Compound  Space group  Method  Result
AgVF₆  P-1  ML-HSE  optical dielectric constant 3.04
ordered AgGaSe₀.₅Te₁.₅  C2  ML-r²SCAN  high-frequency dielectric constant ε∞ (r2SCAN) 9.6
SrMn₂(PO₄)₂  P-1  ML-HSE  optical dielectric constant 2.75
Ca₂Ti₃O₈  P4₃32  ML-r²SCAN0  optical dielectric constant 3.72
ordered Ba₂Mg₀.₅Hg₀.₅AsP  C2/m  ML-r²SCAN  high-frequency dielectric constant ε∞ (r2SCAN) 8.7
K₂MgWO₂(PO₄)₂  P4₁2₁2  ML-r²SCANh  optical dielectric constant 2.69
KMgF₃ (potassium magnesium fluoride)  Pnma  ML-r²SCAN+U and HSE06  optical dielectric constant 1.96
CsTlCaSi₄O₁₀  P-1  ML-r²SCAN  high-frequency dielectric constant ε∞ (r2SCAN) 2.74
CaAg2HfO4  P2/c  ML-r²SCAN  optical dielectric constant 4.67
ZnSc2SbO6  P1  ML-r²SCAN+U and HSE06  optical dielectric constant 4.39
Mn₂PtO₆  P-31m  ML-HSE  optical dielectric constant 7.87
Y₃Mg₂TiS₈  R-3m  ML-r²SCAN and r²SCAN+rVV10  optical dielectric constant 5.46
BaGaON  Pca21  ML-HSE  optical dielectric constant 4.49
ordered Sc₀.₂Ga₀.₈N  R3m  ML-HSE  optical dielectric constant 5.45
ordered Hf₀.₅Ti₀.₅O₂  I23  ML-r²SCAN  high-frequency dielectric constant ε∞ (r2SCAN) 5.05
TiSn₂O₆  Pbcn  ML-HSE  optical dielectric constant 4.50
CoYF6  P-1  ML-HSE  optical dielectric constant 2.30
Mg₅MnTe₆  C2/m  ML-r²SCAN and PBEsol+U  optical dielectric constant 9.3
YCd2SbO6  R3  ML-HSE  optical dielectric constant 3.97
SrLaCuTeSe₂  Cmcm  ML-HSE  optical dielectric constant 6.33
KVMoO6  P212121  ML-r²SCAN  high-frequency dielectric constant ε∞ (r2SCAN) 4.02
CsLaCdTe₃  Cmcm  ML-r²SCANh  optical dielectric constant 5.58
Mg3CdSe4  P-4m2  ML-HSE  optical dielectric constant 4.62
SiCl₄ (silicon tetrachloride)  I4₁/a  ML-r²SCAN+U and HSE06  optical dielectric constant 2.51
KNa₂NpO₅  Immm  ML-r²SCAN  optical dielectric constant 3.45
Ca₃La₂Ge₃O₁₂  Ia-3d  ML-r²SCAN  high-frequency dielectric constant ε∞ (r2SCAN) 3.46
K₃HoSi₂O₇  C2/m  ML-r²SCAN  high-frequency dielectric constant ε∞ (r2SCAN) 2.73
ZnGa2TiO6  P21/c  ML-HSE  optical dielectric constant 4.26
Tm₂Zr₂Be₇As₆O₂₃  R-3  ML-r²SCAN  optical dielectric constant 3.45
BaVF5  C2/c  ML-r²SCAN+U and HSE06  optical dielectric constant 2.16
MgLaAgSe3  Cmcm  ML-HSE  optical dielectric constant 7.05
Rb₂CaV₄O₁₂  P4/nbm  ML-r²SCAN  optical dielectric constant 3.16